Estimates for ideal, clean interfaces

* Rh(110) (Fm-3m) covered by ScNi2(100) (Fd-3m): ML-r2SCAN+rVV10 work of separation 4.8 J/m2
* BaMoO4(101) (I41/a) covered by VN(100) (Fm-3m): ML-r2SCAN+rVV10 (remark: this method failed a lab check: work of separation) work of separation 0.5 J/m2
* ThTe(110) (Pm-3m) covered by LaCd(110) (Pm-3m): ML-r2SCAN+rVV10 work of separation 1.8 J/m2
* HfO2(11-1) (P21/c) covered by CaBr2(010) (Pnnm): ML-r2SCAN+rVV10 work of separation 0.7 J/m2